Machine-learning estimates, not calculations

Compound & Symmetry & System & Method & Remark & Result \\
\hline
monoclinic HfO2 & P21/c & interstitial N immediately neighbouring the N_i defect & ML-estimated HSE06 & shallow levels aren't counted & energy of the +4/+2 transition below the conduction band bottom 4.51 eV \\
β-Si3N4 & - & vacant silicon site beside a Sn_Si substitution & ML-estimated HSE06 & shallow levels aren't counted & transition level below conduction band (-2/-3) 2.54 eV \\
hexagonal La2O3 & P-3m1 & interstitial H next to interstitial Mn & ML-HSE06 & shallow levels aren't counted & energy of the -1/-2 transition below the conduction band bottom 0.74 eV \\
3C-SiC & - & P_Si-Zn_C complex & estimated HSE06 & shallow levels aren't counted & +2/+1 thermodynamic level below the CBM 2.18 eV \\
Hf0.5Zr0.5O2 in hafnia's polar orthorhombic form, with Hf and Zr in alternate (001) planes & - & N on O's site next to interstitial Be & surrogate HSE06 & shallow levels aren't counted & E_C − ε(+3/+1) 4.18 eV \\
wurtzite GaN & - & Cd_Ga-Ta_Ga complex & ML-predicted HSE06 & shallow levels aren't counted & CBM-referenced depth of ε(+1/0) 0.26 eV \\
zinc-blende SiGe & - & substitutional O on the Ge site as a nearest neighbour of the B_Ge substitutional defect, an ordered alloy & estimated HSE06 & shallow levels aren't counted & charge transition level (0/-1) below the conduction band minimum 0.42 eV \\
AlAs & - & vanadium interstitial defect adjacent to arsenic-site chlorine & ML-predicted DFT-HSE06 & shallow levels aren't counted & (+2/+1) level's depth below the conduction band minimum 1.19 eV \\
baddeleyite (ZrO2) & - & Na on Zr's site next to W on Zr's site & estimated HSE06 & shallow levels aren't counted & ε(+2/+1) measured down from the conduction band edge 5.01 eV \\
quartz-type GeO2 & - & 1NN complex of substitutional Ba on the Ge site with substitutional Si on the Ge site & surrogate HSE06 & shallow levels aren't counted & ε(+2/+1) measured down from the conduction band edge 4.69 eV \\
ZrSiO4 & I41/amd & first-neighbour pair formed by La substituting for Zr and Zn occupying one Zr site & ML-estimated HSE06 & shallow levels aren't counted & transition level below conduction band (0/-1) 5.7 eV \\
alpha-Al2O3 & R-3c & complex of O at an interstitial site and one Ni atom in an interstitial position at nearest-neighbour separation & ML-estimated HSE06 & shallow levels aren't counted & depth of the +3/+2 level below the CBM 7.37 eV \\
wurtzite AlN & - & single As atom replacing N and a vacancy left by a missing Al atom on neighbouring sites & ML-predicted HSE06 & shallow levels aren't counted & -1/-2 transition level relative to the CBM (downward) 2.04 eV \\
bulk hexagonal BN & - & interstitial O and one Sb atom in place of a host B atom side by side & ML-HSE06 & shallow levels aren't counted & energy of the 0/-1 transition below the conduction band bottom 1.95 eV \\
beta-Ga2O3 & - & As atom occupying an O site paired with Fe in place of one Ga atom & surrogate HSE06 & shallow levels aren't counted & charge transition level (+4/+3) below the conduction band minimum 3.01 eV \\
hafnon, HfSiO4 & - & single Mg atom replacing Si in the first coordination shell of a single Ge atom replacing Hf & estimated HSE06 & shallow levels aren't counted & CBM-referenced depth of ε(-1/-2) 5.5 eV \\
bixbyite Sc2O3 & - & La_Sc-Nb_Sc pair & ML-HSE06 & shallow levels aren't counted & +2/+1 transition level relative to the CBM (downward) 1.97 eV \\
zinc-blende GaAs & - & nearest-neighbor pair of a missing Ga atom and Re replacing a Ga atom & estimated HSE06 & shallow levels aren't counted & +1/0 level below the conduction band minimum 1.29 eV \\
zinc-blende ZnSe & F-43m & extra N atom between lattice sites and substitutional Si on the Zn site side by side & ML-predicted HSE06 & shallow levels aren't counted & transition level below conduction band (+1/-1) 0.06 eV \\
anatase (TiO2) & - & single Ga atom replacing Ti in the first coordination shell of substitutional K on the Ti site & ML-predicted HSE06 & shallow levels aren't counted & CBM-referenced depth of ε(+1/0) 2.96 eV \\
silicon & - & complex of In replacing a Si atom and a Mn_Si substitution & ML-HSE06 & shallow levels aren't counted & +1/0 level below the conduction band minimum 1.11 eV \\
bixbyite In2O3 & - & Cr interstitial as a nearest neighbour of O at an interstitial site & ML-predicted HSE06 & shallow levels aren't counted & ε(+1/0) measured down from the conduction band edge 0.24 eV \\
zinc-blende CdTe & F-43m & P occupying one Te site in the first coordination shell of Na substituting for Cd & ML-predicted HSE06 & shallow levels aren't counted & transition level below conduction band (0/-2) 0.9 eV \\
ceria (CeO2) & Fm-3m & Al_Ce-Mn_i pair & surrogate HSE06 & shallow levels aren't counted & ε(+1/0) measured down from the conduction band edge 1.03 eV \\